Bi2MnTiO6 (space group R3, No. 146), interstitial O, in the growth limit that most favours this defect; ML-r2SCAN with HSE06 band edges (remark: further charges may be stable); defect formation enthalpy with the Fermi energy at midgap: 0.83 eV
amorphous SiO2/HfO2 with an oxide layer of 75% Sm and 25% Zr; ML-r2SCAN (remark: a learned potential made the glass; this method failed a lab check; the HfO2 is largely crystalline); change in threshold voltage: -0.396 V
BiC4N2S (space group P-6m2, No. 187); ML-r2SCAN; unscreened plasma frequency: 3.42 eV
amorphous Hf72Zr13Si10Pb5 oxide; ML-r2SCAN with HSE06's shift (remark: a learned potential made the glass; this method failed a lab check); predicted optical gap E_opt from Tauc extrapolation: 5.02 eV
K0.5Ag0.5TaO3/LaIn0.25Y0.75O3 on KTaO3(001); an ML model of a dielectric-dependent hybrid with spin–orbit coupling (remark: this method failed a lab check); conduction band offset of LaIn0.25Y0.75O3 with respect to K0.5Ag0.5TaO3: 2.73 eV
NbZrP metallic glass (atomic ratio Nb:Zr:P = 35:28:37); ML-r2SCAN (remark: a learned potential made the glass); volumetric mass density: 6.50 g/cm^3
a-Ta0.9Al0.1O2.4 on 1L MoS2; ML-r2SCAN with hybrid band edges (remark: a learned potential made the glass; this method failed a lab check); electron injection barrier: 1.15 eV
VOF3 (space group R-3m, No. 166); ML-r2SCAN+rVV10; formation energy: -2.91 eV atom⁻¹